Machine-learning estimates, not calculations

Formula  Symmetry  Case  Method  Remark  ε(−/2−) − Ev [eV]
ordered Hf₀.₅Zr₀.₅O₂  Pc  nearest-neighbor Crᵢ–Mg_{Hf} pair, alloy with ordered site occupancy  ML-predicted hybrid DFT (HSE06)  shallow levels aren't counted  4.34